Ca2Au3PdAl4(112) surface (space group No. 115); ML-r2SCAN meta-GGA; surface energy σ: 1.03 J/m^2
AlSb0.875As0.125/In0.5Al0.5As0.4375Sb0.5625 interface, strained to GaSb (001); ML-HSE06 + spin-orbit coupling (remark: this method failed a lab check); ΔEc (In0.5Al0.5As0.4375Sb0.5625 relative to AlAs0.125Sb0.875): -0.44 eV
CrCo3Ni2 (space group No. 156); ML-r2SCAN meta-GGA; formation enthalpy: 0.09 eV atom⁻¹
Ga0.875Al0.125P/AlP0.3125As0.6875 interface, strained to AlP (001); ML-HSE06 + spin-orbit coupling (remark: this method failed a lab check); ΔEc (AlAs0.6875P0.3125 relative to Al0.125Ga0.875P): -0.44 eV
Ag2ZnGeTe3S(001) surface (space group No. 8); ML-r2SCAN meta-GGA; surface energy σ: 0.31 J/m^2
Zr3As (space group I-4), (110) surface; ML-r2SCAN meta-GGA; ΔE_ads(H2O) at the r²SCAN level: -1.14 eV
HfSiC2(11-20) surface (space group No. 186); ML-r2SCAN meta-GGA; surface energy σ: 2.05 J/m^2
Sr3CaSe4 (space group No. 123); ML-r2SCAN meta-GGA; clamped-ion permittivity ε∞ computed with the r2SCAN functional: 4.79
Rb4InI5(112) surface (space group No. 79); ML-r2SCAN+rVV10; surface energy σ: 0.20 J/m^2
CsHf8InN12 (space group No. 13); ML-r2SCAN meta-GGA; bulk modulus B0: 82 GPa
Ca6Sc2Ta5Cd4Ga3O30 (space group P-1), (001) surface; ML-r2SCAN meta-GGA; ionisation energy: 6.08 eV
Y2Au contact to BeTe(110); ML-r2SCAN meta-GGA; areal energy density of the interface: -0.95 J/m^2